Estimates, from a fitted model

ML-estimated band gap [electronvolts]:
Ag3Sb0.7As0.3O3 is 2.29
Ag0.6Ga1.3Se2.4 is 1.92
AsBiI4Se2 is 1.52
orthorhombic O8S2VY (space group Aem2) is 2.76
BaWS4 is 2.32
Cs0.85K0.15SrBr3 is 6.22
tetragonal ordered ZnSn0.5Ge0.5P2 (space group I-4) is 1.82
monoclinic CuH5C2S (space group P2_1/c) is 3.81
RbCl0.8F0.2 is 8.24
Be5In4S7Te4 is 2.35
GeH2S6Sb2 is 2.18
Cs4Ge3B5.4Tm0.6O17 is 5.33
ordered Mg0.5Cd0.5SnAs2 is 0.70
Ca2DyTaO6 is 4.56
TlAsS0.06Se1.94 is 1.38
BaTi0.93Si0.07O3 is 3.26